Machine-learning estimates, not calculations

formula	method	remark	ideal work of separation [J m-2]
P6/mmm YGa2(10-11) on P4/mmm CoPt(001)	ML-predicted r2SCAN+rVV10	-	3.7
cubic LiTl (100)/cubic AuZn (110) interface	ML-predicted r2SCAN+rVV10	-	1.8
hexagonal ZrNi₃ (0001)/tetragonal CuGaS₂ (103) interface	ML-predicted r2SCAN+rVV10	this method failed a lab check: work of separation	2.6
tetragonal ZnGeAs₂ (100)/cubic MgAl₂O₄ (100) interface	ML-predicted r2SCAN+rVV10	-	1.5
Pmn21 WTe2(001) on P4/mbm Nb3B2(110)	ML-predicted r2SCAN+rVV10	-	1.8
rhombohedral PtTe (0001)/cubic SrF₂ (111) interface	ML-predicted r2SCAN+rVV10	this method failed a lab check: work of separation	0.3
tetragonal TaNi₂ (001)/tetragonal HfH₂ (101) interface	ML-predicted r2SCAN+rVV10	-	3.3
cubic LaRu₂ (100)/cubic YbIn (100) interface	ML-predicted r2SCAN+rVV10	-	3.1
Fm-3m TaN(100) on P63/mmc MoS2(0001)	ML-predicted r2SCAN+rVV10	this method failed a lab check: work of separation	1.1
Fm-3m Pt(100) on Fm-3m Ag(111)	ML-predicted r2SCAN+rVV10	-	3.1
Pt(111) on MgWO4(−111) (wolframite structure)	ML-predicted r2SCAN+rVV10	this method failed a lab check: a work of adhesion's change between two substrates	0.9
cubic LaSn₃ (111)/rhombohedral Sb (0001) interface	ML-predicted r2SCAN+rVV10	-	0.7